| Crystal | Symmetry | Functional | Result |
|---|---|---|---|
| lead thiosilicate (Pb₂SiS₄) | Pnma, no. 62 | ML-r2SCAN shifted to the HSE06 gap | double refraction at long wavelengths 0.095 |
| Na2BeTe2 | Ibam | ML-r2SCAN+rVV10 | SOC-corrected cohesive energy 2.95 eV per atom |